Throughout this document, values are a machine-learned model's estimates of what the named functional would produce, not calculations or measurements. Some random noise has been added.

Here the binding energy E$_b$ (positive if bound) for neutral defects for Zr replacing Si paired with Br replacing Si (Zr$_{\mathrm{Si}}$–Br$_{\mathrm{Si}}$) in zinc-blende Si$_{0.5}$Ge$_{0.5}$ (chemically ordered alloy) is given by surrogate HSE06 as 1.4 eV.
What does surrogate HSE06 give for the binding energy (positive if they attract) (between neutral defects) of a Ca-for-Si substitution complexed with a B-for-Si substitution in zinc blende Si₀.₅Ge₀.₅ (ordered alloy structure)? 0.4 eV.
Entry for the europium/germanium(100) heterointerface hosting an extra tungsten atom between lattice sites (remark: an idealized interface): surrogate r2SCAN segregation energy = about -4.5 eV.
In the case of a single Bi2N2V defect in Si-I, the total neutral-cluster binding energy from surrogate HSE06 is 8.9 eV.
Going by surrogate r2SCAN+rVV10, the relaxed work of separation (cost per unit area of detaching the film, with the impurity on the more favourable face) for copper(001) deposited over 0.56 ML of nitrogen on FeSi-type cobalt monosilicide (110) (remark: this method has passed no lab check, and failed one on pairs that react) should be 1.8 J/m2.
The entry for the carbon interstitial bound to a vacancy decorated with one Be on adjacent substitutional sites in diamond-cubic Ge records the surrogate HSE06 capture energy (drop in energy on adding one neutral interstitial to the neutral cluster) as 4.8 eV.
